Estimates, from a fitted model

For each compound: ML-estimated band gap [eV]; ML-estimated bulk modulus [GPa]; ML-estimated volume per atom [Å^3]; ML-estimated melting temperature T_m [K]
CaMgBiF is 1.07 49 22.6 1338
SrBeSi0.85Se0.15S4 is 3.87 50 21.3 1447
TiAgN2 is 1.40 150 12.04 1556
Ni0.9Mn0.1O is 3.71 190 9.32 1957
GaAs0.9Bi0.1 (F-43m) is 0.82 72 23.4 1231
CuIn0.99Ga0.01Se2 is 1.02 56 24.3 1219
Ga3SiLi3S8 is 3.93 40 20.2 1186
Al0.64In0.13Ga0.069B0.161N (P63mc) is 4.29 190 10.56 2011
Mn2W3O8 (C2/c) is 1.62 160 11.50 1716
SnCu3Co6Mg2O16 is 1.16 190 9.58 1601
SrNa2SiS4 is 4.33 36 22.6 1353
Sr0.94Ba0.06Ru1.79Se3 is 0.49 55 22.3 1398
Zn4GaAgSe6 is 2.04 59 23.2 1378
Hf2TeN2 (P63/mmc) is 1.81 140 16.51 2406
Ga2.82Al0.18SbP2 is 1.66 76 22.9 1242
In3CuO5 is 2.13 170 12.96 1854